Output of a DFT surrogate for known or invented materials (not first-principles results).

1. melt-quenched amorphous Se-Ga-Te (30 at.% Ga and 13 at.% Te, balance Se): ML-r2SCAN+rVV10 (remark: a learned potential made the glass) formation energy -0.40 eV/atom
2. trigonal SrMg2Sb2(0001) on top of cubic Si(111): ML-r2SCAN+rVV10 with HSE06 band edges valence offset (film less substrate) -0.06 eV
3. monoclinic OsRuRe8 (C2), (Os_Ru + Ru_Os) defect complex, charge: 0: ML-DFT (r2SCAN) energy to exchange two nearby atoms -0.23 eV
4. hexagonal ordered In0.4Ga0.6As (P-6m2): ML-r2SCANh (remark: without LO-TO splitting) highest zone-center phonon frequency 267 cm⁻¹